Machine-learning estimates, not calculations

- dimolybdenum carbide (111) (Pbcn)/trimolybdenum silicide (100) (Pm-3n) stack: ML-predicted r2SCAN+rVV10 ideal work of separation (W_sep) 4.67 J m⁻²
- LaNi2(111) (Fd-3m)/RbHoS2(10-14) (R-3m) stack: ML-predicted r2SCAN+rVV10 (remark: this method failed a lab check: work of separation) ideal work of separation (W_sep) 1.21 J m⁻²
- cesium fluoride (110) (Fm-3m)/LiAlSi(110) (F-43m) stack: ML-predicted r2SCAN+rVV10 ideal work of separation (W_sep) 0.81 J m⁻²
- pentatungsten trisilicide (100) (I4/mcm)/tantalum arsenide (103) (I41md) stack: ML-predicted r2SCAN+rVV10 ideal work of separation (W_sep) 2.31 J m⁻²
- bismuth dioxide (111) (C2/c)/indium niobate (110) (P2/c) stack: ML-predicted r2SCAN+rVV10 ideal work of separation (W_sep) 1.35 J m⁻²
- lanthanum oxysulfide (01-11) (P-3m1)/magnesium silicon arsenide (110) (I-42d) stack: ML-predicted r2SCAN+rVV10 ideal work of separation (W_sep) 0.76 J m⁻²
- vanadium monoboride (001) (Cmcm)/titanium ditelluride (0001) (P-3m1) stack: ML-predicted r2SCAN+rVV10 ideal work of separation (W_sep) 1.26 J m⁻²
- R-3m CaCN2(01-12) on P-3m1 Rb2PtC2(11-20): ML-predicted r2SCAN+rVV10 ideal work of separation (W_sep) 0.54 J m⁻²
- TiAl(101) on Y-ended YB2(0001) (aluminium diboride structure): ML-predicted r2SCAN+rVV10 (remark: this method has passed no lab check, and failed one on pairs that react) separation work 2.6 J m⁻²
- TiGa3(001) (I4/mmm)/zinc monoantimonide (100) (Pbca) stack: ML-predicted r2SCAN+rVV10 (remark: this method failed a lab check: work of separation) ideal work of separation (W_sep) 1.46 J m⁻²
- tantalum(111) (Im-3m)/ditantalum nitride (0001) (P-31m) stack: ML-predicted r2SCAN+rVV10 ideal work of separation (W_sep) 4.76 J m⁻²
- thorium(100) (Fm-3m)/silica(100) (P41212) stack: ML-predicted r2SCAN+rVV10 (remark: this method failed a lab check: work of separation) ideal work of separation (W_sep) 2.7 J m⁻²
- cobalt disilicide (110) (Fm-3m)/ditellurium pentoxide (001) (P21) stack: ML-predicted r2SCAN+rVV10 (remark: this method failed a lab check: work of separation) ideal work of separation (W_sep) 1.58 J m⁻²
- trivanadium silicide (100) (Pm-3n)/tungsten ditelluride (001) (Pmn21) stack: ML-predicted r2SCAN+rVV10 ideal work of separation (W_sep) 1.4 J m⁻²
- sodium(100) (Im-3m)/ZrNi3(10-10) (P63/mmc) stack: ML-predicted r2SCAN+rVV10 ideal work of separation (W_sep) 1.43 J m⁻²
- dititanium nitride (101) with a nickel monoaluminide (110) overlayer: ML-predicted r2SCAN+rVV10 (remark: this method has passed no lab check, and failed one on pairs that react) separation work 2.76 J m⁻²
- zirconium nitride (100) (Fm-3m)/KErTe2(10-14) (R-3m) stack: ML-predicted r2SCAN+rVV10 (remark: this method failed a lab check: work of separation) ideal work of separation (W_sep) 1 J m⁻²
- Ca-terminated calcium stannate (010) with a Cu3Au(111) overlayer: ML-predicted r2SCAN+rVV10 (remark: this method failed a lab check: a work of adhesion's change between two substrates) separation work 0.96 J m⁻²
- R-3m Y2C(10-14) on P63/mmc VP(10-10): ML-predicted r2SCAN+rVV10 ideal work of separation (W_sep) 2.1 J m⁻²
- divanadium carbide (110) (Pbcn)/Ti5Te4(100) (I4/m) stack: ML-predicted r2SCAN+rVV10 ideal work of separation (W_sep) 2.26 J m⁻²
- P6/mmm LaCu2(0001) on I4/mmm Bi2O2Te(101): ML-predicted r2SCAN+rVV10 (remark: this method failed a lab check: work of separation) ideal work of separation (W_sep) 1.92 J m⁻²
- tellurium dioxide (101) with an aluminum(111) overlayer: ML-predicted r2SCAN+rVV10 (remark: this method failed a lab check: a work of adhesion's change between two substrates) separation work 2.55 J m⁻²
- Ba2ZrO4(001) (I4/mmm)/copper aluminum oxide (10-10) (P63/mmc) stack: ML-predicted r2SCAN+rVV10 ideal work of separation (W_sep) 0.55 J m⁻²
- copper(100) (Fm-3m)/lead(100) (Fm-3m) stack: ML-predicted r2SCAN+rVV10 ideal work of separation (W_sep) 1.96 J m⁻²
- dimolybdenum nitride (100) (I41/amd)/MgAl2C2(0001) (P-3m1) stack: ML-predicted r2SCAN+rVV10 (remark: this method failed a lab check: work of separation) ideal work of separation (W_sep) 2.41 J m⁻²
- SiC2N4(100) (Pn-3m)/ScPdSb(110) (F-43m) stack: ML-predicted r2SCAN+rVV10 ideal work of separation (W_sep) 1.21 J m⁻²
- Cmcm YGe(111) on I41/amd YSi2(001): ML-predicted r2SCAN+rVV10 ideal work of separation (W_sep) 1.9 J m⁻²
- scandium monoselenide (100) (Fm-3m)/zinc monoantimonide (100) (Pbca) stack: ML-predicted r2SCAN+rVV10 (remark: this method failed a lab check: work of separation) ideal work of separation (W_sep) 0.78 J m⁻²
- Nb3Si2(110) (P4/mbm)/ruthenium diboride (110) (Pmmn) stack: ML-predicted r2SCAN+rVV10 ideal work of separation (W_sep) 4.47 J m⁻²
- titanium disilicide (001) (Fddd)/ScPt(111) (Pm-3m) stack: ML-predicted r2SCAN+rVV10 ideal work of separation (W_sep) 3.34 J m⁻²
- platinum(100) (Fm-3m)/HoRh(111) (Pm-3m) stack: ML-predicted r2SCAN+rVV10 ideal work of separation (W_sep) 4.47 J m⁻²
- dititanium nitride (101) with an iridium(111) overlayer: ML-predicted r2SCAN+rVV10 (remark: this method has passed no lab check, and failed one on pairs that react) separation work 4.32 J m⁻²